ML estimates for real and hypothetical materials (not calculations)

an ML model of a learned potential predicts that antimony-boron-selenium-sulfur glass (22 at.% Sb, 36 at.% B, 13 at.% Se and 29 at.% S) has a mass per unit volume of 3.75 g/cc.